{"formula": "CCrO3·2H2O", "sg": "P21/c", "xc": "ML-r2SCAN+U and HSE06", "static k value": 5.76}